Estimates from a network trained on simulations for possibly hypothetical materials

| Compound | Space group | System | Functional | Remark | Trap level E_t − E_v (+1/0) [eV] |
|---|---|---|---|---|---|
| Y3O4F | Cm | Se incorporated on the F sublattice | ML-r2SCAN with HSE06 band edges | further charges may be stable | 1.56 |
| BaIn2Se4 | Fddd | In on Ba's site | ML-HSE06 | further charges may be stable | 1.10 |
| Mg5CdO6 | C2/m | C incorporated on the O sublattice | ML-r2SCAN with HSE06 band edges | further charges may be stable | 2.05 |
| Nb2O5 | C2/m | H at an interstitial site | ML-r2SCAN with HSE06 band edges | further charges may be stable | 3.48 |